# Learned estimates of DFT results for possibly hypothetical materials (not calculations)

Calculations on RbAgClF [P-6m2] with ML-r2SCAN+rVV10 yield a conduction-band effective mass of 0.49 m0.